ML estimates

According to ML-HSE06 with spin-orbit coupling, Zn₃AlAs₃ [P2/m, No. 10] has a predicted Eg of 0.53 eV.

According to ML-r²SCAN, Zr₇B₈N₃ (11-20) [R-3m, No. 166] has a surface energy per unit area of 2.87 J m⁻².

At the ML-r²SCAN with HSE06's shift level, amorphous Se₀.₃₇Ge₀.₃₆Sc₀.₂₇ (remark: a learned potential made the glass; this method failed a lab check) shows a predicted Tauc optical gap of 1.46 eV.

At the ML-r²SCAN with HSE06 band edges level, Te vacancy in SrYLiTe3 [Pnma] (in the growth that favours it most) (remark: further charges may be stable) shows a defect formation energy E^f for a mid-gap Fermi level of 0.91 eV.